Approximate values from a learned model for possibly hypothetical materials (not simulated directly)

P-1 Fe3Al2Si3(001) contacted by P21/m Ta2Se3(10-1) by ML-r²SCAN+rVV10 with HSE06 band edges (remark: this method failed a lab check) => electron barrier 0.83 eV
P6322 SrTa4O11(11-20) contacted by Pm-3m MgAu(100) by ML-r²SCAN+rVV10 with HSE06 band edges (remark: this method failed a lab check) => electron barrier 0.57 eV
R-3c TeO3(01-12) contacted by P-6m2 MoP(0001), lattice match 4 by ML-r²SCAN+rVV10 with HSE06 band edges (remark: this method failed a lab check) => electron barrier -0.12 eV
Fd-3m Si(111) contacted by P6/mmm ThNi2(0001) by ML-r²SCAN+rVV10 with HSE06 band edges (remark: this method failed a lab check) => electron barrier 0.43 eV
P-3m1 BaMg2Sb2(0001) contacted by Fm-3m Pb(111) by ML-r²SCAN+rVV10 with HSE06 band edges (remark: this method failed a lab check) => electron barrier 0.57 eV
Fm-3m Al(100) on P212121 BeO2H2(001) by ML-r²SCAN+rVV10 with HSE06 band edges (remark: this method failed a lab check) => electron barrier 1.77 eV
P-3m1 SrMg2N2(0001) contacted by P4/nmm CuMnAs(110) by ML-r²SCAN+rVV10 with HSE06 band edges (remark: this method failed a lab check) => electron barrier 1.64 eV
P63/mmc InSe(0001) contacted by I4/mmm In(101) by ML-r²SCAN+rVV10 with HSE06 band edges (remark: this method failed a lab check) => electron barrier -0.31 eV
P63/mmc AgCoO2(0001) contacted by P21/c Co2Al9(101) by ML-r²SCAN+rVV10 with HSE06 band edges (remark: this method failed a lab check) => electron barrier 1.07 eV
Ima2 Sr2In2O5(100) contacted by I4/mcm Ta2Ni(211) by ML-r²SCAN+rVV10 with HSE06 band edges (remark: this method failed a lab check) => electron barrier 0.04 eV
I-42m Cu2HgGeS4(001) contacted by Fm-3m Au(110) by ML-r²SCAN+rVV10 with HSE06 band edges (remark: this method failed a lab check) => electron barrier 0.17 eV
R-3m BaTiF6(11-20) contacted by Im-3m Cr(110) by ML-r²SCAN+rVV10 with HSE06 band edges (remark: this method failed a lab check) => electron barrier 0.61 eV